* Y2LaMg5 (I4/mmm): ML-r2SCAN reflectance (λ = 650 nm) 57.9 %
* CaSrSc2 (Cmmm): ML-r2SCAN Im(ε) at 633 nm 11.0